These calculated values have been blurred a little, so none is exact.

The metastable acceptor level (0/-1) above Ev obtained with approximate r²SCAN for C on O's site next to Sc on Zr's site in monoclinic ZrO2 (P21/c) is about 2.0 eV.
Q: What is the approximate HSE06 metastable double acceptor level (-1/-2) above Ev for Ge on Zr's site in monoclinic ZrO2 (P21/c)? A: 3.3 eV.
Next is a substitutional Zr impurity at the Ga site next to an O self-interstitial in monoclinic gallium(III) oxide, where approximate HSE06 puts the metastable donor level (+1/0) above Ev at 3.11 eV.
The approximate r²SCAN value of the metastable donor level (+1/0) above Ev for a substitutional Ca impurity at the Ga site next to a substitutional N impurity at the O site in monoclinic gallium(III) oxide (remark: Ca_Ga–N_O(+1) has rearranged away from the named sites; the host may rearrange around Ca_Ga–N_O(+1)) is 1.18 eV.
Result for a substitutional S impurity at the N site next to a N self-interstitial in wurtzite gallium(III) nitride (P6₃mc) (remark: S_N–N_i(+4) has rearranged away from the named sites; S_N–N_i(+4) may not be converged), approximate HSE06 level, metastable transition level (+4/+3) above Ev: 0.21 eV.
The approximate r²SCAN value of the metastable double acceptor level (-1/-2) above Ev for B on Be's site in wurtzite BeO (P63mc) is about 7.8 eV.
In the case of a substitutional Sn impurity at the Hf site next to the H interstitial in monoclinic hafnia (P2₁/c), the metastable acceptor level (0/-1) above Ev from approximate HSE06 is 3.69 eV.
The metastable double acceptor level (-1/-2) above Ev for a substitutional C impurity at the O site next to an O vacancy defect in HfZrO₄ (HZO) (Pc, an ordered alloy), according to approximate PBE0, is 4.0 eV.
For a substitutional S impurity at the O site in monoclinic gallium(III) oxide, we find the approximate r²SCAN metastable donor level (+1/0) above Ev to be about 0.1 eV.
[approximate r²SCAN] The metastable acceptor level (0/-1) above Ev for a substitutional C impurity at the N site next to a substitutional C impurity at the N site in alpha-gallium(III) nitride is 0.64 eV.
Checked the approximate r²SCAN metastable transition level (+7/+6) above Ev for a substitutional C impurity at the O site next to a substitutional S impurity at the O site in monoclinic hafnia (P2₁/c) (remark: C_O–S_O(+6) may not be converged; a level of C_O–S_O may be missing) and got about -0.59 eV.
The table lists the approximate r²SCAN metastable acceptor level (0/-1) above Ev for a substitutional P impurity at the N site next to the H interstitial in hexagonal gallium(III) nitride as about 1.51 eV.
The short answer is that the approximate HSE06 metastable double acceptor level (-1/-2) above Ev for a substitutional Al impurity at the Zr site next to a substitutional Sc impurity at the Zr site in baddeleyite (zirconium dioxide) is about 1.7 eV.
The approximate PBE0 value of the metastable acceptor level (0/-1) above Ev for Si on Ga's site next to a vacancy of Zn in InGaZnO4 (P2/m, an ordered alloy) is 1.4 eV.
Approximate HSE06 metastable donor level (+1/0) above Ev for a substitutional N impurity at the O site in anatase (titania): 2.5 eV.
The short answer is that the approximate HSE06 metastable double acceptor level (-1/-2) above Ev for a substitutional Hf impurity at the Zr site next to a Zr vacancy defect in m-zirconium dioxide (remark: the host may rearrange around Hf_Zr–v_Zr(-1); Hf_Zr–v_Zr can rearrange into a lower defect) is about 1.99 eV.
For a system consisting of B on Be's site next to interstitial H in wurtzite BeO (P63mc), the approximate r²SCAN metastable double acceptor level (-1/-2) above Ev is 6.22 eV.
For a substitutional O impurity at the P site next to a substitutional S impurity at the P site in zincblende indium(III) phosphide (F-43m), the approximate r²SCAN metastable double donor level (+2/+1) above Ev is 0.56 eV.
